Task: estimate the ML-r2SCAN result for the (001) face of NbPt$_{9}$Al$_{2}$ (space group P4/mmm).
Answer: work function 4.72 eV